- InGeSe3 [P-31m], Se migration by the vacancy mechanism, charge: -2, path: the easiest: ML-HSE06 on a learned potential's paths migration barrier 1.41 eV
- Ga-Ti-Zn compound GaTiZn$_{3}$ [P4/nmm], Zn hopping between interstitial positions, path: the easiest: ML-r2SCAN on a learned potential's paths migration barrier 0.05 eV